Machine-learning estimates, not calculations

Pm-3m LaMg(100) on P4/mbm Hf3Si2(100) by ML-r2SCAN+rVV10 -> ideal work of separation (W_sep) 2.4 J m⁻²
HfSi2(010)/HfC(100) junction by ML-r2SCAN+rVV10 -> ideal work of separation (W_sep) 2.44 J m⁻²
Ta(110)/Rb2HgO2(001) junction by ML-r2SCAN+rVV10 (remark: this method failed a lab check: work of separation) -> ideal work of separation (W_sep) 0.29 J m⁻²
PtAl(110)/Y2Ti2O7(110) junction by ML-r2SCAN+rVV10 (remark: this method failed a lab check: work of separation) -> ideal work of separation (W_sep) 1.67 J m⁻²
Te2O5(001)/LaGaO3(110) junction by ML-r2SCAN+rVV10 -> ideal work of separation (W_sep) 1.59 J m⁻²
Ti3B4(001)/LiF(100) junction by ML-r2SCAN+rVV10 (remark: this method failed a lab check: work of separation) -> ideal work of separation (W_sep) 0.62 J m⁻²
LuRh2(100)/hexagonal NbN(10-10) junction by ML-r2SCAN+rVV10 -> ideal work of separation (W_sep) 2.79 J m⁻²
Nb3Se4(10-10)/trigonal GeO2(01-11) junction by ML-r2SCAN+rVV10 (remark: this method failed a lab check: work of separation) -> ideal work of separation (W_sep) 1.85 J m⁻²
FeF2(001)/SnO2(100) junction by ML-r2SCAN+rVV10 -> ideal work of separation (W_sep) 1.18 J m⁻²
SiB3(100)/KZnF3(100) junction by ML-r2SCAN+rVV10 -> ideal work of separation (W_sep) 1.97 J m⁻²
CuPd(110) deposited on HfSi(111) by ML-r2SCAN+rVV10 (remark: this method has passed no lab check, and failed one on pairs that react) -> separation work 3.58 J m⁻²
P21/c TaON(111) on P4/nmm Bi2OS2(001) by ML-r2SCAN+rVV10 -> ideal work of separation (W_sep) 0.55 J m⁻²
Mo(110) deposited on YVO4(110) by ML-r2SCAN+rVV10 (remark: this method failed a lab check: a work of adhesion's change between two substrates) -> separation work 1.72 J m⁻²
ScPd3(110)/Pt2Si(112) junction by ML-r2SCAN+rVV10 -> ideal work of separation (W_sep) 3.75 J m⁻²
P63/mmc Zr(0001) on R-3m Al4C3(0001) by ML-r2SCAN+rVV10 (remark: this method failed a lab check: work of separation) -> ideal work of separation (W_sep) 3.04 J m⁻²
Co2MnGe(111)/Rh(100) junction by ML-r2SCAN+rVV10 -> ideal work of separation (W_sep) 5.02 J m⁻²
TiGe2(010)/RuAl(111) junction by ML-r2SCAN+rVV10 -> ideal work of separation (W_sep) 4.76 J m⁻²
B13C2(0001)/Tc(0001) junction by ML-r2SCAN+rVV10 -> ideal work of separation (W_sep) 5.3 J m⁻²
tetragonal MoO2(100)/YTaO4(010) junction by ML-r2SCAN+rVV10 (remark: this method failed a lab check: work of separation) -> ideal work of separation (W_sep) 0.9 J m⁻²
Pnnm NiSb2(010) on Fm-3m Pt(111) by ML-r2SCAN+rVV10 -> ideal work of separation (W_sep) 2.43 J m⁻²
Ir(111)/trigonal Pr2O3(0001) junction by ML-r2SCAN+rVV10 (remark: this method failed a lab check: work of separation) -> ideal work of separation (W_sep) 1.85 J m⁻²
Fd-3m HfW2(111) on P63/mmc Ti2GaN(0001) by ML-r2SCAN+rVV10 -> ideal work of separation (W_sep) 6.15 J m⁻²
Fm-3m Pb(110) on Pbcn W2C(010) by ML-r2SCAN+rVV10 -> ideal work of separation (W_sep) 2.19 J m⁻²
AlB2(0001)/Ta2GaC(0001) junction by ML-r2SCAN+rVV10 -> ideal work of separation (W_sep) 6.29 J m⁻²
Pt2Te3(0001)/K2S(111) junction by ML-r2SCAN+rVV10 (remark: this method failed a lab check: work of separation) -> ideal work of separation (W_sep) 0.25 J m⁻²
Fm-3m ScS(100) on F-43m SiC(110) by ML-r2SCAN+rVV10 (remark: this method failed a lab check: work of separation) -> ideal work of separation (W_sep) 1.84 J m⁻²
Au(111)/AuZn(110) junction by ML-r2SCAN+rVV10 -> ideal work of separation (W_sep) 2.38 J m⁻²
SrSn(010)/CaSb2O6(10-11) junction by ML-r2SCAN+rVV10 (remark: this method failed a lab check: work of separation) -> ideal work of separation (W_sep) 1.6 J m⁻²
Ir(001) deposited on Ca-terminated CaZrO3(010) by ML-r2SCAN+rVV10 (remark: this method failed a lab check: a work of adhesion's change between two substrates) -> separation work 1.49 J m⁻²
Cc Cu2GeSe3(010) on Pm-3m Na3OCl(110) by ML-r2SCAN+rVV10 -> ideal work of separation (W_sep) 0.83 J m⁻²
6H SiC(10-10)/PbF4(001) junction by ML-r2SCAN+rVV10 -> ideal work of separation (W_sep) 3.51 J m⁻²
AlB2(10-12)/Pt2Ge(10-11) junction by ML-r2SCAN+rVV10 -> ideal work of separation (W_sep) 3.86 J m⁻²